formula & symmetry & system & functional & remark & result \\
\hline
TbAl$_{4}$Zn$_{3}$Co$_{3}$ & P4/mmm, no. 123 & - & ML-r2SCAN meta-GGA & 4f levels left out & predicted band gap 0.0 eV \\
Ba$_{2}$Ca$_{2}$ZrN$_{4}$ & P3, no. 143 & at T = 300 K & ML-r2SCAN meta-GGA & - & isotopically pure lattice thermal conductivity 2.4 W/(m K) \\
amorphous Ta52Ti20Sr15Ge13 oxide & - & - & ML-r²SCAN with HSE06's shift & a learned potential made the glass; this method failed a lab check & predicted Tauc gap 4.5 eV \\
silicon zirconium oxynitride glass (Zr/(Si+Zr) = 0.21, N/(N+O) = 0.72) & - & - & ML-r²SCAN+rVV10 & a learned potential made the glass & density 3.5 g/cm³ \\
BaTiO$_{3}$/LaScO$_{3}$ heterostructure grown on KTa$_{0.75}$Nb$_{0.25}$O$_{3}$(001) & - & - & an ML model of a dielectric-dependent hybrid + spin-orbit coupling & this method failed a lab check & electron barrier from the first layer into the second 2.8 eV \\
single-layer WSSe (S side down) contacted by Au(100) & - & - & ML-r²SCAN+rVV10 with HSE06 band edges & this method failed a lab check & electron barrier 0.7 eV \\
Rb$_{2}$VAg$_{4}$SbF$_{16}$ & C2/m, no. 12 & - & ML-r²SCAN+rVV10 & - & mean electron mass 14 m_e \\
hafnium yttrium oxynitride glass (Y/(Hf+Y) = 0.47, N/(N+O) = 0.24) & - & - & ML-r²SCAN+rVV10 & a learned potential made the glass & Young's modulus 130 GPa \\
Cu2TeSeO8 & P422 & (110) surface, from the bulk band edges & ML-HSE06 hybrid DFT & - & ionization energy 9.0 eV \\
Ba$_{5}$V$_{3}$O$_{12}$F & P6$_{3}$/m, no. 176 & - & ML-r2SCAN meta-GGA & - & mean electron mass 15 m_e \\
GeU$_{2}$O$_{8}$(010) surface & P2/c, no. 13 & - & ML-r2SCAN meta-GGA & - & ionization energy 7.9 eV \\
SrNi4Au2 & C2/c & - & ML-r²SCAN+rVV10 & - & plasma frequency 3.1 eV \\